Q: What does ML-r2SCAN give for Mg2SrSi6O12N2 (P-3, trigonal)?
A: The ΔE_f is -2.83 eV atom⁻¹.

Task: estimate the ML-r2SCAN result for V2Fe2PbO9 (P3, trigonal) (remark: without LO-TO splitting).
Answer: maximum zone-center phonon frequency (no LO-TO splitting) 912 cm^-1

Task: estimate the ML-r2SCAN+rVV10 result for Li4Ca3Ag2Te4Se2 (P2_1, monoclinic).
Answer: average electron effective mass 0.46 m_e

Task: estimate the ML-r2SCAN+rVV10 result for monolayer SnO on Rh(111).
Answer: unrelaxed interfacial cleavage energy 2.33 J/m2

Task: estimate the ML-r2SCAN result for V5Cr2Fe4Ru (R3m, rhombohedral).
Answer: ΔE_f -0.06 eV atom⁻¹

Task: estimate the ML-r2SCAN result for MgAl2C2 (P-3m1).
Answer: effective mass of a hole (m*_h) 0.78 m_e

Q: What does ML-HSE06 give for Sr4Np3Te10 (C2)?
A: The estimated band gap is 0.92 eV.

Task: estimate the ML-r2SCAN+rVV10 with HSE06 band edges result for the M′-fergusonite-type YTaO4(−111)/Ag(111) interface.
Answer: n-type Schottky barrier 1.72 eV

Task: estimate the ML-HSE06 result for amorphous Al65Sb22Sc13 oxide (remark: a learned potential made the glass).
Answer: estimated band gap E_g including band-tail states 4.57 eV

Q: What does ML-r2SCAN+rVV10 give for the Au(110) [Fm-3m]/V3B2(100) [P4/mbm] interface (remark: this method failed a lab check)?
A: The ideal work of separation is 3.97 J/m2.

Q: What does ML-r2SCAN give for a Ti2AlC contact on InAs(001)?
A: The interface energy per unit area is -0.28 J/m2.

Q: What does ML-r2SCAN on a learned potential's paths give for palladium vacancy hopping in PdTi2O6 (P-1, triclinic) (ion charge: 2, path: the easiest)?
A: The barrier height for migration is 2.32 eV.